# Output of a DFT surrogate for materials that may not exist (not calculations)

[ML-r²SCAN] tetragonal Be2Pd3Li3 (111) [P4mm]: E_vac − EF = 3.42 eV
[ML-r²SCAN] orthorhombic Zr4O (100) [Cmce]: E_vac − EF = 3.51 eV
[ML-r²SCAN] orthorhombic BiCaBaN2 (001) [Pmmm]: E_vac − EF = 2.41 eV
[ML-r²SCAN] triclinic Mg9La12Si2Ge (011) [P-1]: E_vac − EF = 2.90 eV